- Cmcm TiSi2(010) on Fm-3m TiN(100): ML-r2SCAN+rVV10 (remark: this method failed a lab check) ideal work of separation 2.01 J/m²
- CsF(100) on a NdN(100) substrate: ML-r2SCAN+rVV10 (remark: this method failed a lab check) ideal work of separation 0.48 J/m²
- TeO$_3$(01$\bar{1}$2) on a MnPt(001) substrate: ML-r2SCAN+rVV10 (remark: this method failed a lab check) ideal work of separation 4.76 J/m²
- R-3c GaF3(11-20) on R32 Ni3Se2(10-11), fit 2: ML-r2SCAN+rVV10 (remark: this method failed a lab check) ideal work of separation 0.57 J/m²
- Fd-3m YPt2(100) on F-43m ZnS(100): ML-r2SCAN+rVV10 (remark: this method failed a lab check) ideal work of separation 2.26 J/m²
- Ta$_2$Si(101) on a LaPd$_3$(110) substrate: ML-r2SCAN+rVV10 (remark: this method failed a lab check) ideal work of separation 3.84 J/m²
- YScO$_3$(100) on a MgPd(110) substrate: ML-r2SCAN+rVV10 (remark: this method failed a lab check) ideal work of separation 1.58 J/m²
- Zr$_3$O(10$\bar{1}$1) on an As$_2$Te$_3$(001) substrate, fit 2: ML-r2SCAN+rVV10 (remark: this method failed a lab check) ideal work of separation 3.24 J/m²
- Nb(110) on a monoclinic Ga$_2$O$_3$(100) substrate: ML-r2SCAN+rVV10 (remark: this method failed a lab check) ideal work of separation 1.97 J/m²
- I41md TaP(103) on I41/amd TiO2(101): ML-r2SCAN+rVV10 (remark: this method failed a lab check) ideal work of separation 0.76 J/m²
- Sb$_2$Te(0001) on a ZnO$_2$H$_2$(010) substrate: ML-r2SCAN+rVV10 (remark: this method failed a lab check) ideal work of separation 0.39 J/m²
- rhombohedral BaTiO$_3$(11$\bar{2}$0) on a Ru(0001) substrate: ML-r2SCAN+rVV10 (remark: this method failed a lab check) ideal work of separation 1.67 J/m²